Estimates, from a fitted model

# ML-estimated band gap [eV]; ML-estimated melting point [K]; ML-estimated thermal conductivity [W/(m K)]; ML-estimated bulk modulus [GPa]; ML-estimated ε_0
As1.3V0.7O5, 2.6 940 4.26 53 11.3
barium magnesium nitride BaMg2N2, 2.3 1600 4.45 82 18.3
indium gallium nitride In0.97Ga0.03N, 1.0 1600 49.7 131 12.8
tetragonal barium iridium chromium oxide BaIr2CrO8 (#141), 0.47 1400 3.57 98 12.7
TiNaAsO5, 3.3 1300 3.07 81 18.3
orthorhombic calcium zinc cadmium phosphide Ca2Zn0.12Cd0.88P2 (#36), 2.0 1500 2.07 56 15.7
Y1.47Dy0.53Se3S10, 2.0 780 1.27 22.7 9.2
LaMnN0.5O2.5, 1.9 1800 2.40 126 29.0